Machine-learning estimates, not calculations

Formula  Symmetry  System  Method  Remark  Result
4H-SiC  P63mc  interstitial Co (Co_i) diffusion, q = +1  ML-DFT-HSE06  -  migration barrier 2.25 eV
hexagonal GaN  -  pair made of substitutional Sr on the Ga site and substitutional O on the N site (SrGa–ON)  ML-predicted DFT-HSE06  shallow levels aren't counted  donor ionization energy (+/0) 2.97 eV
β-Ga2O3  -  pair made of an interstitial Cu atom and substitutional S on the O site (Cu_i–S_O)  ML-DFT-HSE06  -  pair binding energy (energy cost of separating the pair) for Fermi level at the host's own trapped hole's level -1.74 eV
monoclinic HfO2  P21/c  diffusion of the Te_O-v_O complex, q = -2  ML-predicted DFT-HSE06  -  migration barrier 3.63 eV